Properties predicted by machine learning for real and hypothetical materials

| Crystal | Symmetry | System | Functional | Remark | (0/-) defect level above the top of the valence band [eV] |
|---|---|---|---|---|---|
| ordered HgSe0.5S0.5 | P2221, orthorhombic | sulfur on the mercury site | ML-r2SCAN+rVV10 with HSE06 band edges | further charges may be stable | 0.78 |
| platinum oxide (PtO2) | Cc, monoclinic | nitrogen-on-oxygen substitution | ML-HSE06 | further charges may be stable | 1.88 |